Approximate values from a learned model (not first-principles results).

In4As3P in Pmn21, (010) surface
functional: ML-r²SCAN+rVV10
E_vac − E_VBM: 5.10 eV

Hg3BeSe4 in I-42m, (211)-oriented surface
functional: ML-r²SCAN
E_vac − E_VBM: 5.65 eV

CaRhSiO4(OH) in Pnma, (210)-oriented surface
functional: ML-GGA-PBEsol
E_vac − E_VBM: 5.04 eV

In6TeO12 in R-3, (0001)-oriented surface
functional: ML-r²SCAN
E_vac − E_VBM: 7.21 eV

C6H6CeNO8S in P1, (01-1)-oriented surface
functional: ML-r²SCAN+rVV10
E_vac − E_VBM: 4.26 eV

Rb4CaBr6 in R-3c, (10-11)-oriented surface
functional: ML-r²SCAN+rVV10
E_vac − E_VBM: 5.76 eV

ordered KMg0.5Cd0.5Br3 in Fm-3m, (211)-oriented surface
functional: ML-r²SCAN+rVV10
E_vac − E_VBM: 6.86 eV

CaSrNBr in R-3m, (01-12)-oriented surface
functional: ML-r²SCAN+rVV10
E_vac − E_VBM: 3.58 eV

BaSrGeSe4 in P21/m, (30-1)-oriented surface
functional: ML-r²SCAN+rVV10
E_vac − E_VBM: 4.67 eV

MgClF5 in I4/mcm, (100)-oriented surface
functional: ML-r²SCAN
E_vac − E_VBM: 8.59 eV

Tl2PdAs4O6S2 in P-4, (001) surface
functional: ML-r²SCAN+rVV10
E_vac − E_VBM: 5.37 eV

KAlSiS4 in I-4, (102)-oriented surface
functional: ML-r²SCAN+rVV10
E_vac − E_VBM: 5.74 eV

K6Ti2(BO3)4(WO4) in Fd-3, (100)-oriented surface
functional: ML-r²SCAN
E_vac − E_VBM: 4.69 eV

strontium monosulfide (SrS) in Fm-3m, (110)-oriented surface
functional: ML-r²SCAN+rVV10
E_vac − E_VBM: 4.54 eV

CdGeAsP in I212121, (110)-oriented surface
functional: ML-r²SCAN+rVV10
E_vac − E_VBM: 5.37 eV

Sr3In2ZrSi3O14 in P321, (10-10)-oriented surface
functional: ML-r²SCAN
E_vac − E_VBM: 6.16 eV

TiAl2SiSb2O12 in I4/mmm, (001) surface
functional: ML-r²SCAN
E_vac − E_VBM: 7.48 eV

ZrMoO5 in P212121, (101)-oriented surface
functional: ML-r²SCAN+rVV10
E_vac − E_VBM: 7.94 eV

CaCo3Ti4O12 in R3, (20-25)-oriented surface
functional: ML-r²SCAN
E_vac − E_VBM: 5.13 eV

copper(II) niobate (CuNb2O6) in C2/m, (10-1)-oriented surface
functional: ML-r²SCAN
E_vac − E_VBM: 7.03 eV

rubidium tetrathiophosphate (Rb3PS4) in Pnma, (111)-oriented surface
functional: ML-r²SCAN
E_vac − E_VBM: 4.10 eV

lutetium digermanate (Lu2Ge2O7) in C2/m, (110)-oriented surface
functional: ML-r²SCAN+rVV10
E_vac − E_VBM: 7.12 eV

InSiS3 in P-31m, (0001)-oriented surface
functional: ML-r²SCAN+rVV10
E_vac − E_VBM: 6.53 eV

K5SiBiAs2 in Pnma, (110)-oriented surface
functional: ML-r²SCAN
E_vac − E_VBM: 2.27 eV